Neural-network predictions (not simulated directly)

| Formula | Symmetry | System | Functional | Remark | Result |
|---|---|---|---|---|---|
| P42/mnm GeO2(110) on Fm-3m SrF2(111) | - | - | ML-r2SCAN+rVV10 with HSE06 band edges | - | barrier height for holes going from GeO2 to SrF2 1.9 eV |
| ZrTi3C4O16(110) surface | P-1 | from the bulk band edges | ML-HSE06 | - | valence band maximum below the vacuum level 9.2 eV |
| I-42d MgSiAs2(101) on Pm-3m LaAlO3(110) | - | - | ML-r2SCAN+rVV10 | this method failed a lab check | work of separation per unit area 1.1 J m⁻² |
| Ca3Ir4In7 | Pm | - | ML-r2SCAN | - | modulus of elasticity in shear 29 GPa |
| SrLaMgFeO6(010) surface | Cm | from the bulk band edges | ML-HSE06 | - | valence band maximum below the vacuum level 7.0 eV |
| Zn2HgTe6S | I-42d | I(Te), at the chemical potential limit most favorable to the defect | ML-r2SCAN+rVV10 with HSE06 band edges | further charges may be stable | E_form (E_F at midgap) 1.0 eV |
| Fr2RbH3IBr2Cl3 | Cm | - | ML-HSE06 | - | estimated E_g 5.1 eV |
| MgSc3In2Ir2(110) surface | I4/mmm | - | ML-r2SCAN | - | E_surf 1.2 J m⁻² |
| Mg5B5Ru3Rh2 | P2/m | ruthenium–magnesium anti-site defect pair, charge: 0 | ML-r2SCAN | - | energy cost of swapping two nearby atoms 2.1 eV |
| TiTe2/1L ZrNCl contact | - | - | ML-r2SCAN+rVV10 with HSE06 band edges | this method failed a lab check | n-type Schottky barrier 0.4 eV |
| a-Ge0.8Sn0.2O2 | - | - | ML-r2SCAN | a learned potential made the glass | static relative permittivity 7.3 |
| Zr2InN(0001) on top of SiO2(001) [P41212] | - | - | ML-r2SCAN+rVV10 with HSE06 band edges | this method failed a lab check | n-type Schottky barrier 2.6 eV |
| Ba6La3ScP8 | I4/mcm | - | ML-HSE06 | - | estimated E_g 0.7 eV |
| ScGaN2 | R-3m | temperature: 300 | ML-r2SCAN | - | average LTC at 300 K excluding isotope scattering, from r2SCAN Boltzmann transport calculations 9 W/mK |
| Fe2Co2Ge | R3m | (11-20) surface | ML-r2SCAN | - | work function Φ 4.7 eV |
| Li3Nb3Mo4Co20 | Imm2 | - | ML-r2SCAN, quasi-harmonic to first order | - | average linear CTE at 300 K (r2SCAN) 10 10⁻⁶/K |